The following values are all machine-learning estimates of the named functional's results, rather than calculations or measurements. Some random noise has been added.

[ML-HSE06] The interstitial trapping energy (energy before capture minus energy after, neutral charge states throughout) for the complex formed when a single Na interstitial joins a monovacancy with three Ga substituted in its first shell in Si (Fd-3m) is 2.5 eV.
Checked the ML-r2SCAN+rVV10 relaxed interfacial work of separation for TiN(001)/La-ended X1 oxyorthosilicate-type La2SiO5(010) with an amount of Al equivalent to 0.35 ML between film and substrate (remark: this method failed a lab check: a work of adhesion's change between two substrates) and got 1.1 J/m².
When Pd(111) on MoO2(100) (tugarinovite structure) with a sheet density of 9.7e14 S atoms per cm² where the two meet (remark: this method has passed no lab check, and failed one on pairs that react) is treated with ML-r2SCAN+rVV10, the work of separation after relaxation is 1.2 J/m2.
The ML-HSE06 data give the binding energy (drop in energy from two distant neutral defects to one neutral pair) for the first-neighbour pair formed by an interstitial O atom and one Bi atom in place of a host As atom in zinc-blende GaAs as 0.0 eV.
The short answer is that the ML-HSE06 trap binding energy (last interstitial only, all species neutral, positive if trapped) for interstitial S added to a dopant-vacancy complex of composition InV in Ge (Fd-3m) is 3.6 eV.
The short answer is that the ML-r2SCAN+rVV10 separation energy per unit area (after relaxation, impurity kept on the side that minimizes the energy) for an interface holding F at an areal density of 8.9 nm^-2 between Sb(0001) and rock salt-type NaCl(001) (remark: this method failed a lab check: a work of adhesion's change between two substrates) is 0.3 J/m2.
